| Formula | Space group | System | Theory | Remark | Result |
|---|---|---|---|---|---|
| a-SiO2/a-HfO2 (oxide layer: 75% V + 25% Gd) | - | - | ML-DFT-r2SCAN | a learned potential made the glass; this method failed a lab check; the HfO2 is largely crystalline | gate threshold voltage shift -0.24 V |
| CuFeInO4 | Cm | - | ML-r2SCAN+U | - | elastic shear modulus 52 GPa |
| In0.3125Ga0.6875As0.25Sb0.75/In0.75Al0.25As0.75Sb0.25 interface, strained to In0.25Al0.75Sb (001) | - | - | ML-HSE06+SOC | this method failed a lab check | barrier height for electrons going from the first layer to the second layer -0.1 eV |
| a-SiO2/a-HfO2 (oxide layer: 75% In + 25% Y) | - | - | ML-DFT-r2SCAN | a learned potential made the glass; this method failed a lab check; the HfO2 is largely crystalline | gate threshold voltage shift -0.21 V |
| MgBe3O4 | Pmn21 | Ga atom occupying an O lattice site (Ga_O) | an ML model of the study of a defect (r2SCAN, against HSE06's band edges) | further charges may be stable | mid-gap defect formation energy in the most favourable chemical-potential limit 5.4 eV |
| LiF (100)/As2O5 (100) interface | - | - | ML-r2SCAN+rVV10 with HSE06 band edges | - | barrier height for holes going from the film to the substrate -0.2 eV |
| amorphous Ti0.5Ta0.5O1.93N0.21 on 4H-SiC | - | - | ML-r2SCAN with hybrid band edges | a learned potential made the glass; this method failed a lab check | conduction band offset (barrier for electrons) -0.3 eV |
| HgBe2Te3(310) surface | Fdd2 | from the bulk band edges | ML-r2SCAN+rVV10 | - | ionization energy 5.3 eV |
| Li6MgF8 | Fm-3m | - | ML-DFT-r2SCAN | - | elastic shear modulus 42 GPa |
| Na3Mn2B4C5 | P-6m2 | - | ML-DFT-PBEsol | - | E_f -0.1 eV/atom |
| NiScAlS4(010) surface | Cmc21 | - | ML-r2SCAN+rVV10 | - | ionization energy 6.3 eV |
| YAl0.25Lu0.75O3/KNbO3 on SrTiO3(001) | - | - | an ML model of a dielectric-dependent hybrid+SOC | this method failed a lab check | barrier height for electrons going from the first layer to the second layer -3.8 eV |
| SiPRu7Au3(1-11) surface | P1 | - | ML-RPBE | - | ΔE_CO* (RPBE) -1.7 eV |
| Y5CN4 | I4/m | (110) surface | ML-DFT-r2SCAN | - | workfunction 3.2 eV |
| Li5CuS3(010) surface | C2/c | from the bulk band edges | ML-DFT-HSE06 | - | ionization energy 4.7 eV |
| Sr0.5Pb0.5HfO3/KNbO3 interface, strained to SrTiO3 (001) | - | - | an ML model of a dielectric-dependent hybrid+SOC | this method failed a lab check | barrier height for holes going from the first layer to the second layer 1.0 eV |
| K (110) on orthorhombic perovskite-type SrSnO3 (001) | - | - | ML-r2SCAN+rVV10 with HSE06 band edges | - | n-SBH -0.2 eV |
| monolayer MoSSe (S side down) on TaN(110) | - | - | ML-r2SCAN+rVV10 with HSE06 band edges | this method failed a lab check | n-SBH 0.5 eV |
| SiTc16Ge7O48 | Pc | - | ML-r2SCAN+U | - | m_h* 6 m_0 |
| monolayer GaTe on a TiSe2 electrode | - | - | ML-r2SCAN+rVV10 | - | W_ad (unrelaxed) 0.2 J/m^2 |
| tricalcium tungstate | R-3 | La atom occupying a Ca lattice site (La_Ca) | ML-r2SCAN with HSE06 band edges | further charges may be stable | transition level ε(+/0) measured from the VBM 3.9 eV |
| two-layer GeP2Se4 | - | - | ML-r2SCAN+rVV10 | this method failed a lab check | work of separation 0.29 J/m^2 |
| Na4Mg2Mn2V4Fe5O26(001) surface | P-1 | - | an ML model of the study of adsorption in HSE06 (starting from r2SCAN+rVV10's structures) | - | sulfur adsorption energy calculated with the HSE06 hybrid functional 0.6 eV |
| MgNb in contact with amorphous ZrO2 | - | - | ML-DFT-r2SCAN | a learned potential made the glass; this method failed a lab check | WF_eff 3.5 eV |
| Pb (111) on rock salt-type VN (110) | - | - | ML-r2SCAN+rVV10 | this method failed a lab check | work of separation 1.5 J/m^2 |
| NaGa3P2Se2 | C2 | temperature: 300 | ML-DFT-r2SCAN | - | r2SCAN-BTE orientationally averaged lattice thermal conductivity at room temperature in the isotopically pure limit 4 W/mK |
| Lu5ScIn5GaN12 | P42/m | - | ML-DFT-r2SCAN | - | compression modulus 165 GPa |
| barium triselenide | Pna21 | - | ML-r2SCAN and r2SCAN+rVV10 | - | static dielectric constant κ 13 |
| MgHgSe2 | P-4m2 | Fe atom occupying a Se lattice site (Fe_Se) | ML-DFT-HSE06 | further charges may be stable | transition level ε(+/0) measured from the VBM 1.1 eV |
| Hf2Be3ZnO8 | P-1 | - | ML-DFT-r2SCAN | - | r2SCAN-BTE orientationally averaged lattice thermal conductivity at room temperature in the isotopically pure limit 7 W/mK |
| In0.5Ga0.5Sb/InAs interface, strained to InP (001) | - | - | ML-HSE06+SOC | this method failed a lab check | barrier height for electrons going from the first layer to the second layer -0.8 eV |
| Ni15Pd5O24 | C2 | - | ML-DFT-r2SCAN | - | m_h* 5 m_0 |